Estimated by a model fitted to DFT

Formula; Method; Remark; Result
cubic SrPd2(100)/tetragonal Cu2CdSiTe4(001) junction; ML-estimated r2SCAN+rVV10; this method failed a lab check: work of separation; ideal work of separation (W_sep) 1.4 J m-2
tetragonal Nb5Se4(100)/α-GaGeTe(0001) junction; ML-estimated r2SCAN+rVV10; this method failed a lab check: work of separation; ideal work of separation (W_sep) 0.2 J m-2
face-centered cubic Au(110)/hexagonal CdS(0001)A junction; ML-estimated r2SCAN+rVV10; this method failed a lab check: work of separation; ideal work of separation (W_sep) 1.3 J m-2
Fm-3m HoTe(100) on Fddd InOF(011); ML-estimated r2SCAN+rVV10; this method failed a lab check: work of separation; ideal work of separation (W_sep) 1.8 J m-2
Cmcm TiSi2(010) on P42/nmc HfO2(001); ML-estimated r2SCAN+rVV10; this method failed a lab check: work of separation; ideal work of separation (W_sep) 2.3 J m-2
Sc(0001)/S-ended Ti2SC(0001); ML-estimated r2SCAN+rVV10; this method has passed no lab check, and failed one on pairs that react; separation work 3.8 J m-2
hexagonal YSi2(11-20)/hexagonal NbN(10-11) junction; ML-estimated r2SCAN+rVV10; -; ideal work of separation (W_sep) 2.9 J m-2
P63/mmc InGaO3(11-20) on I-42d ZnSiAs2(101); ML-estimated r2SCAN+rVV10; -; ideal work of separation (W_sep) 0.9 J m-2
hexagonal PtSn(10-11)/tetragonal Ba2ZnN2(101) junction; ML-estimated r2SCAN+rVV10; this method failed a lab check: work of separation; ideal work of separation (W_sep) 1.7 J m-2
tetragonal SnO2(100)/rhombohedral AgScO2(01-12) junction; ML-estimated r2SCAN+rVV10; -; ideal work of separation (W_sep) 1.3 J m-2
Pm-3m ZrIr3(111) on Fm-3m PbF2(111); ML-estimated r2SCAN+rVV10; this method failed a lab check: work of separation; ideal work of separation (W_sep) 1.3 J m-2
face-centered cubic Rh(111)/orthorhombic Cs2S3(110) junction; ML-estimated r2SCAN+rVV10; this method failed a lab check: work of separation; ideal work of separation (W_sep) 1.1 J m-2
P63/mmc Ti3Al(10-10) on Cmce Ga(111); ML-estimated r2SCAN+rVV10; -; ideal work of separation (W_sep) 3.4 J m-2
P63/mmc Be(0001) on Pnma LaInO3(001); ML-estimated r2SCAN+rVV10; this method failed a lab check: work of separation; ideal work of separation (W_sep) 2.1 J m-2
R-3 Ba2BiSbO6(01-12) on I-4 ZnIn2Te4(100); ML-estimated r2SCAN+rVV10; -; ideal work of separation (W_sep) 0.5 J m-2
orthorhombic LaInO3(110)/trigonal BaMg2P2(0001) junction; ML-estimated r2SCAN+rVV10; -; ideal work of separation (W_sep) 1.4 J m-2
cubic Ti2C(111)/hexagonal Ti2AlC(0001) junction; ML-estimated r2SCAN+rVV10; -; ideal work of separation (W_sep) 5.4 J m-2
monoclinic Pt3Si(11-1)/tetragonal TaO2(100) junction; ML-estimated r2SCAN+rVV10; -; ideal work of separation (W_sep) 2.1 J m-2
hexagonal Ta2GaC(0001)/hexagonal Zr5Si3(0001) junction; ML-estimated r2SCAN+rVV10; -; ideal work of separation (W_sep) 4.6 J m-2
marcasite-type NiSb2(110)/orthorhombic LaScO3(100) junction; ML-estimated r2SCAN+rVV10; this method failed a lab check: work of separation; ideal work of separation (W_sep) 0.9 J m-2
tetragonal TiAl(001)/cubic KBr(110) junction; ML-estimated r2SCAN+rVV10; this method failed a lab check: work of separation; ideal work of separation (W_sep) 0.5 J m-2
tetragonal Cr5B3(112)/hexagonal MgB2(0001) junction; ML-estimated r2SCAN+rVV10; -; ideal work of separation (W_sep) 5.9 J m-2
cubic Pd3Sn(111)/tetragonal PrSF(001) junction; ML-estimated r2SCAN+rVV10; this method failed a lab check: work of separation; ideal work of separation (W_sep) 1.1 J m-2
orthorhombic perovskite NaMgF3(010)/orthorhombic antiperovskite Ba3GeO(010) junction; ML-estimated r2SCAN+rVV10; -; ideal work of separation (W_sep) 0.8 J m-2